Task: estimate the ML-HSE06 with spin–orbit coupling result for the InAsP (18.75% P)/Si0.28125Ge0.59375Sn0.125 heterojunction on Si0.75Ge0.25(001) (remark: this method failed a lab check).
Answer: electron barrier from the first layer into the second 0.42 eV

Q: What does ML-HSE06 with spin–orbit coupling give for the Cd0.875Mg0.125Se0.25Te0.75/InGaSb (75% In) heterojunction on In0.75Ga0.25Sb(001) (remark: this method failed a lab check)?
A: The electron barrier from the first layer into the second is -0.35 eV.

Task: estimate the ML-HSE06 with spin–orbit coupling result for the GaSb/In0.4375Ga0.5625As0.8125P0.1875 heterojunction on GaSb(001) (remark: this method failed a lab check).
Answer: electron barrier from the first layer into the second -0.73 eV

Q: What does ML-HSE06 with spin–orbit coupling give for In0.5625Ga0.4375P/In0.1875Al0.8125As on InP(001) (remark: this method failed a lab check)?
A: The electron barrier from the first layer into the second is 0.31 eV.

Q: What does ML-HSE06 with spin–orbit coupling give for In0.125Al0.25Ga0.625As/Ge on Ge(110) (remark: this method failed a lab check)?
A: The electron barrier from the first layer into the second is -0.12 eV.

Q: What does ML-HSE06 with spin–orbit coupling give for the Ge/Zn0.6875Cd0.3125S0.375Se0.625 heterojunction on ZnSe(001) (remark: this method failed a lab check)?
A: The electron barrier from the first layer into the second is -0.14 eV.

Q: What does ML-HSE06 with spin–orbit coupling give for the InP/CdMgS (18.75% Cd) heterojunction on InP(001) (remark: this method failed a lab check)?
A: The electron barrier from the first layer into the second is 0.68 eV.

Task: estimate the ML-HSE06 with spin–orbit coupling result for In0.1875Ga0.8125P/In0.5625Ga0.4375As on AlAs(110) (remark: this method failed a lab check).
Answer: electron barrier from the first layer into the second -0.53 eV

Q: What does ML-HSE06 with spin–orbit coupling give for the In0.25Al0.0625Ga0.6875Sb/GaSb heterojunction on InP(001) (remark: this method failed a lab check)?
A: The electron barrier from the first layer into the second is 0.14 eV.

Q: What does ML-HSE06 with spin–orbit coupling give for the In0.875Al0.125P0.9375Sb0.0625/Cd0.3125Mg0.6875S0.125Se0.875 heterojunction on InP(110) (remark: this method failed a lab check)?
A: The electron barrier from the first layer into the second is 0.25 eV.

Q: What does ML-HSE06 with spin–orbit coupling give for In0.375Ga0.625As0.8125Sb0.1875/ZnS0.25Se0.0625Te0.6875 on InP(001) (remark: this method failed a lab check)?
A: The electron barrier from the first layer into the second is 0.87 eV.

Task: estimate the ML-HSE06 with spin–orbit coupling result for the InP/In0.1875Al0.0625Ga0.75As0.8125P0.1875 heterojunction on GaAs(001) (remark: this method failed a lab check).
Answer: electron barrier from the first layer into the second 0.13 eV